Estimates for ideal, clean interfaces

rhombohedral SrSn₂As₂(0001) with a hexagonal Ti₅Si₃(101̄0) overlayer | ML-predicted r2SCAN+rVV10 | interface separation energy: 1.6 J/m^2
Ta(110)/ThO₂(111) (fluorite structure) | ML-predicted r2SCAN+rVV10 (remark: this method failed a lab check: a work of adhesion's change between two substrates) | work of interfacial separation per unit area: 1.5 J/m^2
Im-3m W(110) on P63mc PbI2(0001) | ML-predicted r2SCAN+rVV10 (remark: this method failed a lab check: work of separation) | interface separation energy: 0.5 J/m^2
Pbam PbZrO3(001) on R-3m CuCrO2(1-102) | ML-predicted r2SCAN+rVV10 | interface separation energy: 1.8 J/m^2